Machine-learning estimates, not calculations

Task: estimate the ML-predicted r²SCAN+rVV10 result for the zabuyelite-structured Li<sub>2</sub>CO<sub>3</sub>(001)–Pd(111) interface (remark: this method failed a lab check: a work of adhesion's change between two substrates).
Answer: reversible work per unit area to separate the interface into two free surfaces 0.56 J/m2

Task: estimate the ML-predicted r²SCAN+rVV10 result for the Fe<sub>3</sub>Al(111) (Fm-3m)/PbI<sub>2</sub>(0001) (P6<sub>3</sub>mc) interface (remark: this method failed a lab check: work of separation).
Answer: work per unit area to separate the interface into two free surfaces 0.88 J/m2

Q: What does ML-predicted r²SCAN+rVV10 give for the GaP(110) (F-43m)/CaZn<sub>2</sub>P<sub>2</sub>(0001) (P-3m1) interface?
A: The work per unit area to separate the interface into two free surfaces is 0.57 J/m2.

Q: What does ML-predicted r²SCAN+rVV10 give for the LaOCl(001) (P4/nmm)/Ba<sub>2</sub>ZnN<sub>2</sub>(001) (I4/mmm) interface?
A: The work per unit area to separate the interface into two free surfaces is 0.46 J/m2.